{"compound": "Ca2Ni3RuAs4", "space_group": "P-4m2, tetragonal", "method": "ML-DFT (r2SCAN)", "plasma energy [eV]": 3.38}
{"compound": "(11-1)-oriented InAl7Se12 surface", "space_group": "P-1, triclinic", "system": "from the bulk band edges", "method": "ML-hybrid DFT (HSE06)", "E_vac − E_VBM [eV]": 6.54}